Cd8Be8O15S (C2) by ML-r²SCAN => hole effective mass m_h* 2.98 m₀
Sr2InRuO6 (P21/c) by ML-r²SCAN => hole effective mass m_h* 3.14 m₀
H15C12SN2ClO (Cmcm) by ML-r2SCAN+rVV10, averaged at 300 K => ⟨m_h*⟩ 5.0 m₀
CaCdAsH (P3m1) by ML-r²SCAN => hole effective mass m_h* 0.43 m₀
Rb3LaSi2O7 (P63/mmc) by ML-r²SCAN => hole effective mass m_h* 3.09 m₀
AlSiSe (R-3m) by ML-r2SCAN+rVV10 => hole effective mass m_h* 0.47 m₀
C10H10Cl4I2N2O2U (P-1) by ML-r2SCAN+rVV10 => hole effective mass m_h* 8.2 m₀
Pb4La2O7 (P-1) by ML-r2SCAN+rVV10 => hole effective mass m_h* 2.37 m₀
Hg3ZrTe2F6 (P-3m1) by ML-r2SCAN+rVV10 => hole effective mass m_h* 1.86 m₀
α-KMo2O2(PO4)(P2O7) by ML-r2SCAN+U => hole effective mass m_h* 7.3 m₀
CsY2AsTe2 (P-3m1) by ML-r2SCAN+rVV10 => hole effective mass m_h* 0.44 m₀
K2TeO4 (C2/m) by ML-r2SCAN+rVV10 => hole effective mass m_h* 4.2 m₀